ML-r²SCAN+rVV10 predicts that a stack of two Nb3MnSe8 monolayers (remark: this method failed a lab check) has an ideal work of separation of 0.354 J/m^2. ML-r²SCAN gives Sr/Sn site exchange in SrSnO3 in P-421m (charge: 0) a formation energy of a close antisite pair of 4.05 eV. ML-HSE06 gives C16H15ClN2O6 in P-1 an ion-clamped dielectric constant of 2.92. ML-r²SCAN+rVV10 predicts that aluminum tin indium oxide glass (Sn/(Al+Sn+In) = 0.41, In/(Al+Sn+In) = 0.12) (remark: a learned potential made the glass) has a ΔEf of -2.37 eV/atom.